Approximate values: calculated results with some random noise added.

Turning to the N$_\text{O}$-F$_\text{O}$ complex in zincite (ZnO), the approximate PBE0 binding energy (positive if they attract) (F_O(+1) + N_O(-1) → F_O–N_O(0)) amounts to about 0.77 eV.
Using approximate hybrid DFT (HSE06), we find that the transition level below conduction band (-1/-2) for the La$_\text{Hf}$-C$_\text{O}$ complex in monoclinic HfO$_2$ is 1.94 eV.
[approximate hybrid DFT (HSE06)] The migration barrier (within the (0 0 1) plane) for Ni$_\text{i}$ migration in SiC (P6$_3$mc, 4H, neutral charge state) is 1.78 eV.
According to approximate r2SCAN+rVV10 with HSE06 band edges, the conduction offset (film less substrate) for perovskite CaSnO$_3$ (001) on an AlAs (110) substrate equals 0.03 eV.
Property: binding energy (positive if they attract) (between neutral defects); system: the Li$_\text{Zn}$-Ga$_\text{Zn}$ complex in wurtzite ZnO (remark: a level of Li_Zn(0) may be missing; Li_Zn probably holds its hole too weakly here); approximate hybrid DFT (HSE06) value: about 3.02 eV.
Going by approximate hybrid DFT (HSE06), the binding energy (positive if they attract) (between neutral defects) for the Si$_\text{In}$-O$_\text{P}$ complex in cubic InP (F$\bar{4}$3m) should be about 1.39 eV.
The approximate PBE0 prediction for the transition level above valence band (0/-1) of the Va$_\text{Si}$-O$_\text{N}$ complex in sinoite (Si$_2$N$_2$O) (remark: O_N–v_Si can rearrange into a lower defect) is 2.70 eV.
In this work, the energy relative to the main interface site (as an interstitial, in the interface) for the fluorine interstitial at the interface between AlN and the GaN(0001) substrate (2.85×10¹⁴ cm⁻²) at the approximate DFT (r2SCAN) level is -0.07 eV.
